* VNi$_{3}$(112) contact on AlInP$_{2}$(100) [zincblende (110)]: ML-r2SCAN+rVV10 with HSE06 band edges (remark: this method failed a lab check) Φ$_{Bn}$ 0.84 eV
* Fm-3m Co(100) on P4/mbm RbAlF4(001): ML-r2SCAN+rVV10 with HSE06 band edges (remark: this method failed a lab check) Φ$_{Bn}$ 5.47 eV